# Approximate values from a learned model for real and hypothetical materials (not first-principles results)

Calculations on C$_{16}$H$_{15}$BrN$_{2}$O (space group P$\bar{1}$) with ML-r2SCAN+rVV10 yield an effective mass of electrons of 6 m₀.
With ML-HSE06, we obtain for C$_{6}$H$_{9}$BrS$_{2}$O$_{6}$P$_{2}$ (space group P$\bar{1}$) an estimated energy band gap of 4.4 eV.
Calculations on YPd$_{2}$Au$_{2}$ (space group I4/mmm) with ML-r²SCAN yield a room-temperature resistivity of 11 μΩ·cm.
With ML-HSE06, we obtain for Mg8GaIr7F48 (space group R-3) an estimated energy band gap of 1.1 eV.
With ML-r2SCAN+rVV10, we obtain for a film of BN(110) (F$\bar{4}$3m) on PbZrO$_{3}$(001) (Pbam) (remark: this method failed a lab check) an interface separation energy of 1.5 J m-2.
Calculations on RuTaO5 (space group P21/c) with ML-PBEsol+U yield a static k value of 72.
Calculations on the (101) surface of Ba6AgO2 (space group C2/c) with ML-r2SCAN+rVV10 yield an electron work function of 2.4 eV.
Calculations on Er$_{2}$TeS$_{2}$ (space group R32) with ML-r2SCAN+rVV10 yield a shear modulus of elasticity of 26 GPa.
With ML-r2SCAN with HSE06's shift, we obtain for germanium-silicon-antimony-tellurium glass (22 at.% Ge, 9 at.% Si, 17 at.% Sb and 52 at.% Te) (remark: a learned potential made the glass; this method failed a lab check) an estimated E$_{g}$ (Tauc) of 0.6 eV.
Calculations on the ZrSe$_{3}$(001) (P2$_{1}$/m)/MnCl$_{2}$(110) (P4$_{2}$/mnm) heterojunction with ML-r2SCAN+rVV10 with HSE06 band edges yield a VBO (ZrSe$_{3}$ relative to MnCl$_{2}$) of 2.0 eV.
With ML-r2SCAN+U, we obtain for a (11$\bar{2}$6)-oriented surface of PbNiO$_{3}$ (space group R$\bar{3}$) an E$_{surf}$ of 1.1 J m-2.
With ML-r2SCAN+U+rVV10, we obtain for ScVCl$_{6}$ (space group P$\bar{3}$1c) a bulk modulus of 18 GPa.